ML estimates for materials that may not exist (not simulated directly).

Li2In2SiS6 (Cc, #9) by ML-r2SCAN shifted to the HSE06 gap => real refractive index (589 nm) 2.3
Sr3Ga2BiZn3FeO12 (Amm2) by ML-r2SCAN+U shifted to the HSE06 gap => real refractive index (589 nm) 2.0
BaFe7NiRhO14 (Pna21, #33) by ML-r2SCAN+U shifted to the HSE06 gap => real refractive index (589 nm) 2.5
K4TiCr4Ge3O16 (Imma) by ML-r2SCAN+U shifted to the HSE06 gap => real refractive index (589 nm) 1.9